Estimated by a model fitted to DFT

formula, theory, work of separation [J/m²]
Pm-3m TbHg(110) on P63/mmc Ru2B3(10-10), surrogate r2SCAN+rVV10, 3.3